Zr-Nb-Co compound ZrNbCo2 [R3m, #160], (01-12) face | ML-r²SCAN | specific surface energy: 2.31 J m⁻²